* Li2S (Fm-3m, #225): ML-DFT (r2SCAN) optical dielectric constant 3.60
* ZnNa4P2 (R-3m, #166): ML-DFT (r2SCAN) ε_∞ (r2SCAN) 4.98
* ordered BeTe0.25S0.75 (P213, #198): ML-HSEsol optical dielectric constant 5.59
* CrIn2CdF6 (I4/mmm, #139): ML-hybrid DFT (HSE06) optical dielectric constant 3.39
* ZnCuAgGeTe4 (I-4, #82): ML-DFT (r2SCAN) ε_∞ (r2SCAN) 14.1
* TeRh4WS6O6 (I4/m, #87): ML-hybrid DFT (HSE06) optical dielectric constant 9.2
* Ru3Zr2SeSi2 (R3m, #160): ML-DFT (r2SCAN) ε_∞ (r2SCAN) 23.9
* KCaPO4 (Cmcm, #63): ML-DFT (r2SCAN) optical dielectric constant 2.63
* CaBeZnSi3As6 (Fm-3m): ML-hybrid DFT (HSE06) optical dielectric constant 12.0
* AlInMnS4 (I-4, #82): ML-hybrid DFT (HSE06) optical dielectric constant 4.86
* SrGe2IF5 (P4/nmm, #129): ML-DFT (r2SCAN) optical dielectric constant 3.76
* CaMgP2 (P-62m, #189): ML-r2SCAN and r2SCAN+rVV10 optical dielectric constant 7.53
* CeRa3Se7 (Imm2, #44): ML-r2SCAN+rVV10 and HSE06 optical dielectric constant 6.08
* SiMoO4 (Cmmm, #65): ML-HSE06, on the structure from r2SCAN+U optical dielectric constant 5.20
* CuSrBSe3 (P21, #4): ML-hybrid DFT (HSE06) optical dielectric constant 5.35
* CoCu2F8 (P-1, #2): ML-r2SCAN+U and HSE06 optical dielectric constant 4.48
* Ca4Al6O16S (I-4, #82): ML-DFT (r2SCAN) optical dielectric constant 2.47
* CsScSe2O6 (Pnma, #62): ML-hybrid DFT (HSE06) optical dielectric constant 2.97
* WHgAsPSe2 (P3m1, #156): ML-DFT (r2SCAN) ε_∞ (r2SCAN) 13.6
* Hg3Cu9Te2I9Br (C2/m, #12): ML-DFT (r2SCAN) optical dielectric constant 7.09
* Cu2KH3Se2O10 (C2/m, #12): ML-hybrid DFT (HSE06) optical dielectric constant 2.95
* Ba6InAl(BO3)6 (R-3): ML-DFT (r2SCAN) optical dielectric constant 3.21
* ordered Mg0.5Zn0.5Ag2GeTe4 (C2, #5): ML-DFT (r2SCAN) ε_∞ (r2SCAN) 11.2
* Bi2AlNaCs2 (Ibam, #72): ML-DFT (r2SCAN) optical dielectric constant 7.78
* PtSnCo2La4O12 (R-3, #148): ML-r2SCAN+U and HSE06 optical dielectric constant 4.91
* Ta4Mg3O12F2 (C2/c, #15): ML-DFT (r2SCAN) ε_∞ (r2SCAN) 3.87
* ordered RaSr0.875Ca0.125Se2 (Imm2, #44): ML-hybrid DFT (HSE06) optical dielectric constant 4.70
* Ba10Si2S3O11 (P212121, #19): ML-r2SCANh optical dielectric constant 3.69
* Sc3YO6 (Ia-3, #206): ML-PBE0 optical dielectric constant 3.84
* ordered Rb0.25Na0.75TaO3 (P4/mmm, #123): ML-DFT (r2SCAN) ε_∞ (r2SCAN) 4.66
* Mo2AlBi3O12 (C2/c, #15): ML-DFT (r2SCAN) optical dielectric constant 4.97
* BiCsO2 (Pbcm, #57): ML-DFT (r2SCAN) ε_∞ (r2SCAN) 3.62